{"compound": "La2SnSb", "space_group": "Cmcm", "method": "ML-r²SCAN", "bulk modulus [GPa]": 55}
{"compound": "(Pr,Ga)Ox-inserted amorphous SiO₂/HfO₂ (inserted cations: 75% Pr, 25% Ga)", "method": "ML-r²SCAN", "remark": "a learned potential made the glass; this method failed a lab check; the HfO2 is largely crystalline", "ΔVth [V]": -0.487}
{"compound": "Mg(0001) on Ta2C(01−11) (anti-CdI2 structure)", "method": "ML-r2SCAN+rVV10", "remark": "this method failed a lab check", "interfacial work of separation [J m⁻²]": 2.28}
{"compound": "TlAgSe₄", "space_group": "P2₁/c", "method": "ML-r²SCAN", "high-frequency dielectric constant ε∞ (r2SCAN)": 11.3}